Rough figures, taken from calculations and perturbed at random.

For a Σ3(112) GB in Mo with S segregated to the large-volume substitutional site in a 2-fold supercell, approximate r²SCAN (VASP, on a learned potential's structure, cutoff ev: 450, mesh ang: 32, semicore: True) gives the E_seg per defect as about -1.15 eV.
For the electron barrier from In0.5Ga0.5As into In0.5Al0.5As of the In0.5Al0.5As/In0.5Ga0.5As(001) interface, approximate HSE06 yields about 0.66 eV.
The approximate PBE0 prediction for the acceptor ionization energy (0/-1) of a Sr–Cu defect pair (Sr_Hf–Cu_i) in m-hafnium oxide is 2.86 eV.
If approximate r²SCAN is used for the Pb impurity in Mo at T = 650 K, the resulting E_seg at the most stable site is about -2.24 eV.
System: a F–Ge defect pair (F_O–Ge_Zr) in monoclinic zirconia (#14); functional: approximate PBE0; ε(+1/-1) − Ev: about 4.26 eV.
